Neural-network predictions for real and hypothetical materials

MgS/ZnMgS (Zn fraction 0.1875) heterojunction grown on AlAs(001) / ML-HSE06+SOC (remark: this method failed a lab check) / valence band offset E_v(first layer) − E_v(second layer) -0.2 eV
ZnSeTe (Te fraction 0.3125)/AlGaAs (Al fraction 0.4375) heterojunction grown on Ge(110) / ML-HSE06+SOC (remark: this method failed a lab check) / valence band offset E_v(first layer) − E_v(second layer) -0.2 eV
In0.3125Al0.3125Ga0.375P/GaAs heterojunction grown on GaAs0.375P0.625(001) / ML-HSE06+SOC (remark: this method failed a lab check) / valence band offset E_v(first layer) − E_v(second layer) -0.7 eV
Hg0.6875Zn0.1875Cd0.125S0.0625Te0.9375/CdMgTe (Cd fraction 0.6875) heterojunction grown on CdTe(110) / ML-HSE06+SOC (remark: this method failed a lab check) / valence band offset E_v(first layer) − E_v(second layer) 0.5 eV
InGaAs (In fraction 0.5625)/In0.4375Al0.5625As0.75P0.25 heterojunction grown on In0.82Al0.18As(001) / ML-HSE06+SOC (remark: this method failed a lab check) / valence band offset E_v(first layer) − E_v(second layer) 0.3 eV
InGaAs (In fraction 0.25)/In0.3125Ga0.6875As0.3125P0.6875 heterojunction grown on GaAs(001) / ML-HSE06+SOC (remark: this method failed a lab check) / valence band offset E_v(first layer) − E_v(second layer) 0.4 eV
GaAs0.9375P0.0625/In0.75Al0.25P on GaAs(001) / ML-HSE06+SOC (remark: this method failed a lab check) / valence band offset E_v(first layer) − E_v(second layer) 0.5 eV
In0.0625Ga0.9375As0.625P0.375/AlGaP (Al fraction 0.1875) heterojunction grown on Al0.9375Ga0.0625P(001) / ML-HSE06+SOC (remark: this method failed a lab check) / valence band offset E_v(first layer) − E_v(second layer) 0.6 eV
AlGaAs (Al fraction 0.625)/ZnCdS (Zn fraction 0.1875) heterojunction grown on GaAs(001) / ML-HSE06+SOC (remark: this method failed a lab check) / valence band offset E_v(first layer) − E_v(second layer) 1.2 eV
GaP/In0.1875Al0.8125P on In0.0625Al0.9375P(110) / ML-HSE06+SOC (remark: this method failed a lab check) / valence band offset E_v(first layer) − E_v(second layer) 0.4 eV
GaAsSb (Sb fraction 0.75)/In0.5625Ga0.4375As0.875Sb0.125 heterojunction grown on GaAs0.9375P0.0625(001) / ML-HSE06+SOC (remark: this method failed a lab check) / valence band offset E_v(first layer) − E_v(second layer) 0.5 eV
AlSb/In0.25Ga0.75As0.5625Sb0.4375 heterojunction grown on In0.875Ga0.125As(110) / ML-HSE06+SOC (remark: this method failed a lab check) / valence band offset E_v(first layer) − E_v(second layer) -0.1 eV